Machine-learning estimates, not calculations

ML-r²SCAN+rVV10 gives a La(111) (Fm-3m)/ZrO<sub>2</sub>(111) (Fm-3m) stack (remark: this method failed a lab check: work of separation) a W<sub>sep</sub> of 1.72 J m⁻².
ML-r²SCAN+rVV10 gives a Pd(100) (Fm-3m)/SrZn<sub>2</sub>As<sub>2</sub>(10-11) (P-3m1) stack (remark: this method failed a lab check: work of separation) a W<sub>sep</sub> of 2.08 J m⁻².
ML-r²SCAN+rVV10 predicts that a ScCl<sub>3</sub>(0001) (R-3)/Sr<sub>3</sub>P<sub>2</sub>O<sub>8</sub>(0001) (R-3m) stack has a W<sub>sep</sub> of 0.23 J m⁻².
ML-r²SCAN+rVV10 predicts that a Hf<sub>2</sub>Si(001) (I4/mcm)/Ag<sub>2</sub>BaGeS<sub>4</sub>(001) (I-42m) stack (remark: this method failed a lab check: work of separation) has a W<sub>sep</sub> of 3 J m⁻².
ML-r²SCAN+rVV10 predicts that a CoSi<sub>2</sub>(111) (Fm-3m)/AuSn<sub>4</sub>(001) (Ccce) stack has a W<sub>sep</sub> of 1.67 J m⁻².
ML-r²SCAN+rVV10 gives a Mo(100) (Im-3m)/Ba<sub>3</sub>P<sub>4</sub>(100) (Fdd2) stack (remark: this method failed a lab check: work of separation) a W<sub>sep</sub> of 3 J m⁻².
ML-r²SCAN+rVV10 gives a WC(10-10) (P-6m2)/Ni<sub>2</sub>Si(100) (Pnma) stack a W<sub>sep</sub> of 4.16 J m⁻².
ML-r²SCAN+rVV10 gives Fm-3m Cs2TeCl6(110) on I4/mcm Ba3SiO5(112) a W<sub>sep</sub> of 0.29 J m⁻².
ML-r²SCAN+rVV10 predicts that the interface between V(110) and C(001) (diamond structure) (remark: this method failed its lab check) has a W<sub>sep</sub> of 5.22 J m⁻².
ML-r²SCAN+rVV10 gives an YGe(001) (Cmcm)/TiB(101) (Pnma) stack a W<sub>sep</sub> of 2.64 J m⁻².
ML-r²SCAN+rVV10 gives a CdS(0001)A (P6<sub>3</sub>mc)/Li<sub>2</sub>S(111) (Fm-3m) stack a W<sub>sep</sub> of 0.73 J m⁻².
ML-r²SCAN+rVV10 predicts that a HfRu(110) (Pm-3m)/ZnSb<sub>2</sub>O<sub>6</sub>(100) (P4<sub>2</sub>/mnm) stack (remark: this method failed a lab check: work of separation) has a W<sub>sep</sub> of 4.65 J m⁻².